Compound & Functional & Energy per unit area to separate the interface into unrelaxed slabs [J m-2] \\
\hline
palladium(110)–ML lead iodide interface & ML-r2SCAN+rVV10 & 1.54 \\
HfSiS–ML antimonene interface & ML-r2SCAN+rVV10 & 0.28 \\
molybdenum disilicide (110)–ML tin monoxide interface & ML-r2SCAN+rVV10 & 1.30 \\
hafnium nitride (100)–ML platinum ditelluride interface & ML-r2SCAN+rVV10 & 1.59 \\
lead(111)–ML MoSSe (S side down) interface & ML-r2SCAN+rVV10 & 0.46 \\
zirconium carbide (100)–ML gallium selenide interface & ML-r2SCAN+rVV10 & 0.48 \\
scandium(0001)–ML bismuth oxyiodide interface & ML-r2SCAN+rVV10 & 1.22 \\
monolayer PtTe2 on V(110) & ML-r2SCAN+rVV10 & 2.19 \\
monolayer ZrNCl on Cu(100) & ML-r2SCAN+rVV10 & 0.44 \\
niobium carbide (100)–ML WSi2N4 interface & ML-r2SCAN+rVV10 & 0.43 \\
gold(110)–ML gallium selenide interface & ML-r2SCAN+rVV10 & 0.59 \\
Ta2Se–ML tin monosulfide interface & ML-r2SCAN+rVV10 & 0.34 \\
tin(100)–ML bismuth oxybromide interface & ML-r2SCAN+rVV10 & 0.28 \\
monolayer antimonene on CuZn(110) & ML-r2SCAN+rVV10 & 0.89 \\
monolayer α-In2Se3 (octahedral In down) on NbSe2 & ML-r2SCAN+rVV10 & 0.24 \\
tungsten(100)–ML molybdenum disulfide interface & ML-r2SCAN+rVV10 & 2.83 \\
ruthenium(10-10)–ML bismuth oxychloride interface & ML-r2SCAN+rVV10 & 0.71 \\
aluminum(100)–ML titanium trisulfide interface & ML-r2SCAN+rVV10 & 2.41 \\
ruthenium(0001)–ML indium monoselenide interface & ML-r2SCAN+rVV10 & 1.46 \\
Ti3C2Cl2–ML tin diselenide interface & ML-r2SCAN+rVV10 & 0.23 \\
nickel(100)–ML WSSe (S side down) interface & ML-r2SCAN+rVV10 & 1.52 \\
titanium diselenide–ML gallium selenide interface & ML-r2SCAN+rVV10 & 0.25 \\
nickel ditelluride–ML tin diselenide interface & ML-r2SCAN+rVV10 & 0.32 \\
cadmium(0001)–ML zirconium nitride chloride interface & ML-r2SCAN+rVV10 & 0.36 \\
monolayer WS2 on TaC(100) & ML-r2SCAN+rVV10 & 0.65 \\
Ti2CCl2–ML MoSi2N4 interface & ML-r2SCAN+rVV10 & 0.29 \\
monolayer ZrSe2 on PtTe & ML-r2SCAN+rVV10 & 0.30 \\
tantalum carbide (100)–ML zirconium diselenide interface & ML-r2SCAN+rVV10 & 1.03 \\
tantalum nitride (100)–ML MoSi2N4 interface & ML-r2SCAN+rVV10 & 0.85 \\
vanadium nitride (100)–ML α-In2Se3 (tetrahedral indium down) interface & ML-r2SCAN+rVV10 & 0.42 \\
monolayer HfSe2 on Ta2Se & ML-r2SCAN+rVV10 & 0.38 \\
niobium nitride (100)–ML indium monoselenide interface & ML-r2SCAN+rVV10 & 1.52 \\